# Properties predicted by machine learning for materials that may not exist

Q: What does ML-r2SCAN give for a-Ga0.65Al0.35O0.965N0.357 (remark: a learned potential made the glass)?
A: The formation energy is -2.07 eV/atom.